* monoclinic calcium bismuth cobalt oxide CaBiCoO5 in P2_1/c, at T = 300 K: ML-r²SCAN+U κ_lat without phonon-isotope scattering 2.99 W m-1 K-1
* Ba6Bi2Te2Rh2Se11 in P312, at 300 K: ML-r²SCAN+rVV10 κ_lat without phonon-isotope scattering 0.75 W m-1 K-1
* monoclinic indium lead oxide In4PbO8 in C2/m, at T = 300 K: ML-r²SCAN κ_lat without phonon-isotope scattering 7.8 W m-1 K-1
* trigonal yttrium silver sulfide YAgS2 in P3m1, at T = 300 K: ML-r²SCAN+rVV10 κ_lat without phonon-isotope scattering 1.23 W m-1 K-1